Neural-network predictions for possibly hypothetical materials:

Calculations on monoclinic MnMg5Se6 (C2/m, #12) with ML-HSE06 hybrid DFT yield a predicted band gap of 2.76 eV.